Estimates, from a fitted model

ML-estimated band gap energy [eV]
Mn0.25Cd0.75Cl3 (R-3): 2.37
Be2SeS: 3.91
CoAgS2: 0.99
RbLaSnSe$_4$: 2.10
NdBeO$_2$: 3.17
Al2CdAgPS7: 3.02
Na$_2$ZnSn$_2$Se$_6$: 2.14
RbLu$_{2.55}$Er$_{0.45}$F$_{10}$: 9.90